# Predictions of a model fitted to DFT for materials that may not exist (not calculations)

ML-r2SCAN with HSE06's shift gives amorphous Si0.8P0.2O0.985N0.743 (remark: a learned potential made the glass; this method failed a lab check) an estimated Tauc gap of 5.32 eV.

ML-r2SCAN with HSE06's shift predicts that amorphous 82.4HfO2–17.6In2O3 (mol%) (remark: a learned potential made the glass; this method failed a lab check) has an estimated Tauc gap of 4.32 eV.

ML-r2SCAN with HSE06's shift predicts that amorphous Zn27Sn24Te36Se13 (remark: a learned potential made the glass; this method failed a lab check) has an estimated Tauc gap of 0.86 eV.

ML-r2SCAN with HSE06's shift predicts that amorphous 68.4PbO–28GeO2–3.6Ta2O5 (mol%) (remark: a learned potential made the glass; this method failed a lab check) has an estimated Tauc gap of 3.32 eV.

ML-r2SCAN with HSE06's shift gives amorphous Hf84Ta9Mg7 oxide (remark: a learned potential made the glass; this method failed a lab check) an estimated Tauc gap of 5.18 eV.

ML-r2SCAN with HSE06's shift predicts that amorphous Ge24Ti76 (remark: a learned potential made the glass; this method failed a lab check) has an estimated Tauc gap of 2.88 eV.

ML-r2SCAN with HSE06's shift gives amorphous Ge42As10Sb5Hf43 (remark: a learned potential made the glass; this method failed a lab check) an estimated Tauc gap of 2.11 eV.

ML-r2SCAN with HSE06's shift gives amorphous Ge6Te84Se10 (remark: a learned potential made the glass; this method failed a lab check) an estimated Tauc gap of 0.55 eV.